Estimated by a model fitted to DFT

{"formula": "P6/mmm YB2(10-11) on Pm-3n Nb3Au(100)", "xc": "ML-estimated r²SCAN+rVV10", "ideal work of separation [J/m^2]": 3.4}
{"formula": "R-3m PtCoO2(0001) on Cmcm ScSi(010)", "xc": "ML-estimated r²SCAN+rVV10", "ideal work of separation [J/m^2]": 5.1}
{"formula": "Au (110) on AgCuS (110)", "xc": "ML-estimated r²SCAN+rVV10", "remark": "this method failed a lab check: work of separation", "ideal work of separation [J/m^2]": 1.5}
{"formula": "CuZn(110) on CdF2(111) (fluorite structure)", "xc": "ML-estimated r²SCAN+rVV10", "remark": "this method failed a lab check: a work of adhesion's change between two substrates", "ideal work of separation [J/m^2]": 0.7}
{"formula": "Sc3InN (110) on ZrS2 (0001)", "xc": "ML-estimated r²SCAN+rVV10", "remark": "this method failed a lab check: work of separation", "ideal work of separation [J/m^2]": 1.8}
{"formula": "hexagonal NbN (10-10) on V3Sb (110)", "xc": "ML-estimated r²SCAN+rVV10", "ideal work of separation [J/m^2]": 4.1}
{"formula": "Pr2O2S (01-11) on Sr2NI (10-11)", "xc": "ML-estimated r²SCAN+rVV10", "ideal work of separation [J/m^2]": 0.6}
{"formula": "Fd-3m HfW2(100) on I4/mmm Mn2Au(001)", "xc": "ML-estimated r²SCAN+rVV10", "ideal work of separation [J/m^2]": 4.5}
{"formula": "ZrGe (110) on AlInP2 (001) [zincblende (100)]", "xc": "ML-estimated r²SCAN+rVV10", "remark": "this method failed a lab check: work of separation", "ideal work of separation [J/m^2]": 1.5}
{"formula": "BaSiN2 (010) on NaMgF3 (001)", "xc": "ML-estimated r²SCAN+rVV10", "ideal work of separation [J/m^2]": 0.4}
{"formula": "Sb (0001) on TiSb2 (110)", "xc": "ML-estimated r²SCAN+rVV10", "ideal work of separation [J/m^2]": 0.8}
{"formula": "Au (111) on LaCuOS (101)", "xc": "ML-estimated r²SCAN+rVV10", "remark": "this method failed a lab check: work of separation", "ideal work of separation [J/m^2]": 1}